Estimated by a model fitted to DFT

ML-HSE06 predicts that the nearest-neighbour pair of Ca on the Zn sublattice and Ti at a site normally held by Zn in zinc-blende ZnS in F-43m has a binding energy evaluated at the valence band's top of 0.16 eV.
ML-HSE06 predicts that the Si_Ga-Cu_i complex in β-Ga2O3 in C2/m has a fixed-charge binding energy (q = 0) of 0.66 eV.
estimated HSE06 predicts that one W atom in place of a host In atom with Ag occupying one In site as its nearest neighbour in crystalline InGaZnO4, with Ga and Zn ordered in rows has a binding energy (positive if they attract) (Ag_In(-1) + W_In(+3) → Ag_In–W_In(+2)) of 1.39 eV.
surrogate HSE06 predicts that the nearest-neighbour configuration of B occupying one In site and the Ni-on-In substitution in zinc-blende InP has a binding energy when E_F lies at mid-gap of -0.04 eV.
ML-HSE06 gives a nearest-neighbor pair of Te in place of one O atom and substitutional Mg on the Al sublattice in alpha-Al2O3 in R-3c a binding energy (positive if they attract) (Mg_Al(-1) + Te_O(+1) → Mg_Al–Te_O(0)) of 0.92 eV.
surrogate HSE06 predicts that a single Hf atom replacing Ga and interstitial K side by side in wurtzite GaN in P63mc has a binding energy when E_F lies at mid-gap of -0.35 eV.
estimated HSE06 predicts that a selenium atom occupying a silicon lattice site next to a vanadium atom occupying a germanium lattice site in zinc-blende SiGe (ordered alloy) has an E<sub>b</sub> (> 0 is attractive) for Se<sub>Si</sub> (q = +2) + vanadium<sub>Ge</sub> (q = -1) -> (Se<sub>Si</sub>–vanadium<sub>Ge</sub>) (q = +1) of 1.39 eV.
ML-HSE06 predicts that a hydrogen interstitial beside a bromine atom occupying a tellurium site in sphalerite-type CdTe has a stabilization energy of the pair in Br_Te(+1) + H_i(-1) → Br_Te–H_i(0) of 0.88 eV.
surrogate HSE06 gives substitutional Ti on the W site and the Br-on-S substitution on neighbouring sites in 2H-WS2 a binding energy (positive if they attract) (Br_S(+1) + Ti_W(-1) → Br_S–Ti_W(0)) of 0.81 eV.
ML-HSE06 predicts that a nearest-neighbor pair of tellurium substituting for arsenic and substitutional beryllium on the gallium sublattice in zinc-blende GaAs in F-43m has a binding energy in the neutral charge state of 1.83 eV.
ML-predicted HSE06 gives a complex of substitutional C on the N sublattice and Na substituting for Si in β-Si3N4 a neutral-state association energy of 2.69 eV.
ML-HSE06 gives the nearest-neighbour pair of Sc at a site normally held by B and the P_As substitutional defect in c-BAs a charge-neutral pair binding energy of 0.39 eV.
ML-predicted HSE06 predicts that Ge on Zr's site next to interstitial C in zircon, ZrSiO4 has a binding energy (positive if they attract) (Ge_Zr(0) + C_i(+4) → Ge_Zr–C_i(+4)) of 0.97 eV.
surrogate HSE06 predicts that the La_Al-Fe_i complex in rhombohedral LaAlO3 in R-3c has a binding energy (positive if they attract) (La_Al(0) + Fe_i(+2) → La_Al–Fe_i(+2)) of 0.42 eV.
ML-HSE06 predicts that the 1NN complex of one Al atom in place of a host Zr atom with Hf on the Zr sublattice in Hf0.5Zr0.5O2 in hafnia's polar orthorhombic form, with Hf and Zr in alternate (001) planes has a binding energy associated with Al_Zr(-1) + Hf_Zr(0) → Al_Zr–Hf_Zr(-1) of 0.1 eV.
ML-estimated HSE06 gives an interstitial Mn atom and one C atom in an interstitial position on neighbouring sites in cubic diamond (C) an energy lowering upon pairing, C_i(0) + Mn_i(0) → C_i–Mn_i(0) of 5.68 eV.
ML-predicted HSE06 predicts that the Fe_Zn-Sn_Zn pair in wurtzite ZnO in P63mc has a binding energy (positive if they attract) (Fe_Zn(+1) + Sn_Zn(+2) → Fe_Zn–Sn_Zn(+3)) of -0.77 eV.
estimated HSE06 gives the O_As-Ta_In complex in CuAu-I ordered InGaAs2 in P-4m2 (an ordered alloy) a binding energy in the neutral charge state of 0.48 eV.
ML-predicted HSE06 gives Ag on Mg's site next to P on O's site in rock-salt MgO a binding energy (positive if they attract) (Ag_Mg(0) + P_O(+1) → Ag_Mg–P_O(+1)) of 1.1 eV.
estimated HSE06 predicts that a single Al atom replacing N and one Mn atom in an interstitial position side by side in wurtzite AlN has a binding energy in the neutral charge state of 1.94 eV.
ML-HSE06 gives the Cd_Y-Si_Y complex in bixbyite Y2O3 an energy released by the reaction Cd_Y(-3) + Si_Y(-1) → Cd_Y–Si_Y(-4) of 0.11 eV.
estimated HSE06 predicts that a complex of substitutional sulfur on the silicon sublattice and a Ni_i interstitial in diamond cubic Si in Fd-3m has a fixed-charge binding energy for S_Si(+1) + Ni_i(0) → S_Si–Ni_i(+1) of 0.2 eV.
ML-estimated HSE06 gives one La atom in place of a host O atom and Al substituting for La on neighbouring sites in A-type La2O3 a binding energy (positive if they attract) (Al_La(+1) + La_O(+5) → Al_La–La_O(+6)) of 1.43 eV.
ML-HSE06 gives carbon replacing a gallium atom paired with substitutional oxygen on the antimony sublattice in zinc-blende GaSb a charge-neutral pair binding energy of 1.33 eV.